Rough figures, taken from calculations and perturbed at random

CoSi2 (space group Fm-3m), Cu migration by the vacancy mechanism, fluorite-type, on Co's site, paired with a vacancy of Co
functional: approximate r2SCAN
E_m (3D): 2.79 eV

corundum alumina (space group R-3c, rhombohedral), Mo hopping between interstitial positions, charge state +2, unpaired electrons: 2
functional: approximate r2SCAN
remark: 1 of the search's elastic bands or relaxations gave no result, which could hide a lower path
energy barrier for migration along [0 0 1]: 3.75 eV

wurtzite aluminum nitride (space group P6_3mc, hexagonal), diffusion of N-site C via N vacancies, charge state 0
functional: approximate r2SCAN
(0 0 1) in-plane migration barrier: 5.22 eV

rutile germanium dioxide (space group P4_2/mnm, tetragonal), Au hopping between interstitial positions, charge state +3
functional: approximate r2SCAN
energy barrier for migration along [0 0 1]: 0.45 eV